According to ML-r2SCAN+rVV10, amorphous Ti74Ni26 oxide (remark: a learned potential made the glass) has a formation energy of -2.99 eV/atom. According to ML-GW (G0W0@r2SCAN), LiMg3SbS6 in R-3c, No. 167 has an estimated band gap of 2.67 eV. At the ML-r²SCAN level, a (011) slab of SrMoO4 in P21/c, No. 14 shows a surface energy of 0.40 J/m2. According to ML-r2SCAN+rVV10, Fm-3m Ca(111) on Pnnm PtO2(010) (remark: this method failed a lab check) has a work of separation of 5.84 J/m². According to ML-r2SCAN+D4, the (01-18) surface of In3Se2S2 in R-3m has a work function of 4.64 eV. At the ML-r2SCAN with HSE06's shift level, amorphous Si68Ta32 oxide (remark: a learned potential made the glass; this method failed a lab check) shows an estimated Tauc gap of 5.32 eV. According to ML-r²SCAN, V3Mo3Ru in P21/m, No. 11 has a shear modulus of 110 GPa. According to ML-r2SCAN+rVV10, Mg2GaCr3S8 in R-3m, No. 166 has a bulk modulus of 89 GPa. At the ML-r²SCAN level, Sr3LaRhO6 in R-3c shows a static dielectric constant of 15.6. At the ML-r2SCAN with hybrid band edges level, a-Ga2O3 deposited on single-layer MoTe2 (remark: a learned potential made the glass; this method failed a lab check) shows an electron barrier of -0.42 eV. According to ML-r2SCAN+rVV10, the (1-10) surface of C28H28P6 in P-1 has an ionization potential of 5.20 eV. At the ML-HSE06 with spin–orbit coupling level, the Si0.03125Ge0.96875/Si0.90625Sn0.09375 heterojunction, strained to Si0.75Ge0.25 (001) (remark: this method failed a lab check) shows a hole barrier from the first layer into the second of 0.63 eV. According to ML-HSE06 with spin–orbit coupling, the Ge/Si0.78125Ge0.125Sn0.09375 heterojunction, strained to Si (110) (remark: this method failed a lab check) has an electron barrier from the first layer into the second of -0.28 eV. At the ML-r2SCAN+rVV10 level, PtSe2(0001) (P-3m1)/LiI(100) (Fm-3m) (remark: this method failed a lab check) shows a work of separation of 0.24 J/m². According to ML-r2SCAN with HSE06 band edges, O vacancy in Cu6Zn3As4O12 in P21/c (in the growth that favours it most) (remark: further charges may be stable) has a formation energy with Fermi level in mid gap of 1.79 eV. According to ML-r²SCAN, Ca2ZnN2 in I4/mmm, No. 139 has an electronic permittivity of 5.84. According to ML-r2SCAN with HSE06's shift, glassy (Ta2O5)0.509(B2O3)0.246(TiO2)0.246 (remark: a learned potential made the glass; this method failed a lab check) has an estimated Tauc gap of 4.53 eV. According to ML-r²SCAN, a neutral Eu vacancy in EuPdLa in Pnma (Eu-rich) has a formation energy of 1.66 eV. At the ML-r²SCAN level, NbO(VO4) in Pna21, No. 33 shows a static dielectric constant of 37.8. At the ML-r²SCAN level, glassy K8Sb24Se59S9 (at.%) (remark: a learned potential made the glass) shows a static dielectric constant of 19.2. At the ML-HSE06 with spin–orbit coupling level, In0.125Al0.8125Ga0.0625As0.125P0.875/Sn on Ge(110) (remark: this method failed a lab check) shows an electron barrier from the first layer into the second of -0.17 eV. At the ML-r2SCAN+rVV10 level, Au3SeF in R3m shows a hole mass of 0.59 m_e. At the ML-r2SCAN+rVV10 with HSE06 band edges level, single-layer ZrS3 contacted by Al(100) (remark: this method failed a lab check) shows an electron barrier of 0.11 eV. According to ML-r2SCAN with HSE06 band edges, Zr3Ir on GaN(0001) (remark: this method failed a lab check) has an electron barrier of 0.73 eV.